Machine-learning estimates, not calculations

Compound  System  Method  Neutral complex dissociation energy [eV]
monoclinic ZrO2  complex of a Mn atom occupying a Zr site and an extra, interstitial Ni atom  ML-predicted HSE06  2.34